Ga2In2Ca (#139) by ML-DFT-r2SCAN -> plasma energy ħω_p 4.94 eV
Hf2YBa3O9 (#148) by ML-DFT-r2SCAN -> plasma energy ħω_p 1.23 eV
RhAuAg (P63/mmc) by ML-DFT-r2SCAN -> plasma energy ħω_p 4.76 eV
SrY9Sn2 (R-3m) by ML-DFT-r2SCAN -> plasma energy ħω_p 1.63 eV
MoNb5Sb2 (#115) by ML-DFT-r2SCAN -> plasma energy ħω_p 3.20 eV
Ni2La2Si (#15) by ML-DFT-r2SCAN -> plasma energy ħω_p 2.07 eV
Pt2Pd3AgSrBa4 (#15) by ML-DFT-r2SCAN -> plasma energy ħω_p 2.08 eV
Fe14GaGe (#65) by ML-DFT-r2SCAN -> plasma energy ħω_p 4.44 eV
In3PtSm3 (#12) by ML-DFT-r2SCAN -> plasma energy ħω_p 2.53 eV
Nb4Cr2S9 (#15) by ML-DFT-r2SCAN -> plasma energy ħω_p 1.20 eV
FeY5 (P-62m) by ML-DFT-r2SCAN -> plasma energy ħω_p 1.68 eV
Cu2MgSc8 (#12) by ML-DFT-r2SCAN -> plasma energy ħω_p 1.50 eV
Ga3Pt2Sc3 (#189) by ML-DFT-r2SCAN -> plasma energy ħω_p 4.43 eV
MoAu3Sr4 (#25) by ML-DFT-r2SCAN -> plasma energy ħω_p 2.61 eV
Zr2Nb4Si3Ag3 (R-3m) by ML-DFT-r2SCAN -> plasma energy ħω_p 2.64 eV
Ni5FeNb2YPo3 (#99) by ML-DFT-r2SCAN -> plasma energy ħω_p 2.45 eV
PdPt5Sn2 (Pbam) by ML-DFT-r2SCAN -> plasma energy ħω_p 1.97 eV
MoSc6Sb2 (#189) by ML-DFT-r2SCAN -> plasma energy ħω_p 1.16 eV
CoGe2Al (#123) by ML-r2SCAN, from the Fermi surface -> average plasma frequency 5.79 eV
AgTaLa (#129) by ML-DFT-r2SCAN -> plasma energy ħω_p 3.99 eV
Ta2TiC3 (#71) by ML-DFT-r2SCAN -> unscreened plasma frequency ω_p from the r²SCAN functional 6.81 eV
Mn5Cr (Cmmm) by ML-DFT-r2SCAN -> plasma energy ħω_p 3.88 eV
AuPd5P2 (#71) by ML-DFT-r2SCAN -> plasma energy ħω_p 4.13 eV
Zr4C2SbTe (P-6m2) by ML-DFT-r2SCAN -> plasma energy ħω_p 3.77 eV
PtBaSi4 (#12) by ML-DFT-r2SCAN -> plasma energy ħω_p 2.49 eV
Sc12C5O (C2/m) by ML-DFT-r2SCAN -> plasma energy ħω_p 1.97 eV
Ca3Au4In4 (Immm) by ML-DFT-r2SCAN -> plasma energy ħω_p 4.52 eV
TcScC (#189) by ML-DFT-r2SCAN -> plasma energy ħω_p 2.84 eV
NbMg14Y (#38) by ML-DFT-r2SCAN -> plasma energy ħω_p 3.40 eV
AgNi14Cu5MnTb (#123) by ML-r2SCAN, from the Fermi surface -> average plasma frequency 3.84 eV
Co6Fe3Tb6Si16 (#129) by ML-DFT-r2SCAN -> plasma energy ħω_p 2.07 eV
Bi4RhNi3Sr2 (#115) by ML-DFT-r2SCAN -> plasma energy ħω_p 3.67 eV